Crystal  Method  Remark  Gate electrode EWF [eV]
AgMo on amorphous ZrO2  ML-r2SCAN  a learned potential made the glass; this method failed a lab check  3.94
crystalline Pt3GaN4–amorphous HfO2 interface, interfacial oxygen 7 nm⁻²  ML-r2SCAN  a learned potential made the glass; this method failed a lab check  5.44
Ir3Si–amorphous ZrO2 interface, interfacial oxygen 2 nm⁻²  ML-r2SCAN  a learned potential made the glass; this method failed a lab check  4.88
PbTi on amorphous SiO2  ML-r2SCAN  a learned potential made the glass; this method failed a lab check  4.14